# ML estimates for known or invented materials

## Ba5CaSe6 [C2/m]
ML-r²SCAN+rVV10 results
remark: without LO-TO splitting
highest-frequency Γ mode without LO–TO splitting: 170 1/cm